Surrogate-model predictions

We ran estimated HSE06 on a Sc_Al substitution paired with substitutional Zn on the Al sublattice in α-Al2O3 [R-3c] (remark: shallow levels aren't counted) and found that its ε(+1/0) − E_V is 0.59 eV.